Surrogate-model predictions

[ML-DFT-HSE06] monoclinic HfO2 (P21/c), Nb on Hf's site next to interstitial Li: association energy for Nb_Hf⁻ + Liᵢ⁻ ⇌ (Nb_Hf–Liᵢ)²⁻ (> 0 is attractive) = 0.12 eV
[estimated DFT-HSE06] GaAs, Cl_As-Hf_Ga associate: association energy for Cl_As²⁺ + Hf_Ga⁺ ⇌ (Cl_As–Hf_Ga)³⁺ (> 0 is attractive) = -0.52 eV
[surrogate DFT-HSE06] zinc-blende CdTe (F-43m), Fe on Cd's site next to Mn on Cd's site (remark: shallow levels aren't counted): trap level E_t − E_v (+/0) = 0.24 eV
[surrogate DFT-HSE06] cubic BAs, Liᵢ-Naᵢ associate (remark: shallow levels aren't counted): trap depth E_c − E_t (2+/0) = 0.22 eV
[estimated DFT-r2SCAN] β-Ga₂O₃ (C2/m, no. 12), diffusion of oxygen-site phosphorus via oxygen vacancies, -1 charge state: migration barrier = 3.74 eV
[ML-predicted DFT-HSE06] AlN, diffusion of nitrogen-site sulfur via nitrogen vacancies, neutral: migration barrier = 5.19 eV
[ML-predicted DFT-HSE06] InGaZnO₄ (P2/m, no. 10), Al_Zn-Ta_Zn associate, alloy in an ordered configuration: association energy for Al_Zn⁺ + Ta_Zn²⁺ ⇌ (Al_Zn–Ta_Zn)³⁺ (> 0 is attractive) = -0.56 eV
[estimated DFT-HSE06] c-In₂O₃, Ca_In-V_In associate (remark: shallow levels aren't counted): trap level E_t − E_v (−/4−) = 2.59 eV
[surrogate DFT-HSE06] 4H-SiC (P63mc), Pt on Si's site next to interstitial Si: association energy for Pt_Si⁰ + Siᵢ²⁺ ⇌ (Pt_Si–Siᵢ)²⁺ (> 0 is attractive) = 1.46 eV
[ML-predicted DFT-HSE06] α-quartz SiO₂ (P3₂21, no. 154), interstitial carbon diffusion, -2 charge state: migration barrier = 2.08 eV
[estimated DFT-r2SCAN] θ-Al₂O₃ (C2/m, no. 12), interstitial scandium diffusion, +1 charge state: migration barrier = 0.97 eV
[ML-estimated DFT-HSE06] h-BN (P63/mmc), Hf on B's site next to Si on B's site (remark: shallow levels aren't counted): trap level E_t − E_v (0/−) = 4.53 eV
[ML-estimated DFT-HSE06] zincblende Si₀.₅Ge₀.₅ (F4̄3m, no. 216), Mg_Ge-Hᵢ associate, alloy in an ordered configuration (remark: shallow levels aren't counted): trap level E_t − E_v (+/−) = 0.07 eV
[estimated DFT-HSE06] zinc-blende ZnSe (F-43m), As on Zn's site next to a vacancy of Se: association energy for As_Zn⁻ + V_Se⁰ ⇌ (As_Zn–V_Se)⁻ (> 0 is attractive) = 1.3 eV
[estimated DFT-HSE06] cubic CeO₂, Al_Ce-Be_Ce associate (remark: shallow levels aren't counted): trap level E_t − E_v (−/3−) = 1.57 eV
[ML-predicted DFT-r2SCAN] LaAlO3 (R-3c), Au migration by the interstitial mechanism, rhombohedral, charge -1: migration barrier = 1.15 eV
[ML-DFT-HSE06] MgO, complex formed by a cadmium-on-magnesium substitution and a vanadium interstitial: association energy for Cd_Mg⁰ + vanadiumᵢ⁰ ⇌ (Cd_Mg–vanadiumᵢ)⁰ (> 0 is attractive) = 0.66 eV
[ML-estimated DFT-HSE06] GaN, B_Ga-Zr_Ga associate: association energy for E_F at midgap (> 0 is attractive) = 0.16 eV
[ML-DFT-HSE06] tetragonal ZrO₂ (P4₂/nmc, no. 137), interstitial antimony diffusion, +5 charge state: migration barrier = 2.86 eV
[ML-predicted DFT-HSE06] sinoite (Si₂N₂O), Mg_Si-P_Si associate (remark: shallow levels aren't counted): trap level E_t − E_v (−/3−) = 5.92 eV
[estimated DFT-HSE06] Si, P_Si-Naᵢ associate: association energy for P_Si⁺ + Naᵢ⁺ ⇌ (P_Si–Naᵢ)²⁺ (> 0 is attractive) = -0.54 eV
[ML-estimated DFT-HSE06] hafnon (HfSiO₄), F_O-Beᵢ associate (remark: shallow levels aren't counted): trap level E_t − E_v (−/3−) = 6.85 eV
[surrogate DFT-r2SCAN] Cu, diffusion of copper-site vanadium via copper vacancies: migration barrier = 0.77 eV
[ML-estimated DFT-HSE06] hexagonal La₂O₃, Sr_La-Liᵢ associate (remark: shallow levels aren't counted): trap level E_t − E_v (+/0) = 0.46 eV